Estimates, from a fitted model

ML-estimated band gap [electron-volts]:
Zn₀.₀₃Cd₀.₉₇S: 2.45
TmCl₅O₄: 3.76
Ba2YIn0.95Nd0.05Se5: 2.30
AsGeRu: 0.57
GaSb0.994N0.006: 0.61
SrTiO₂.₈₅S₀.₁₅: 2.90
ErBiSSeO: 0.62
NaIn₀.₇₅Mn₀.₂₅Se₂O₆ (Pnma, No. 62): 3.82
Eu2Ag2ZrS5 (C2/m): 1.47
BiInTeSe₂: 0.58
KTmGeS₄: 3.08
NaGeAsS₄: 2.46
Al₂SiSe (I4̄2d, No. 122): 1.83
NaCaCO₃F: 6.78
La₆Hf₁₆Zn₁₀O₅₁: 4.84
Ba₃Nd₄W₄O₂₁: 3.76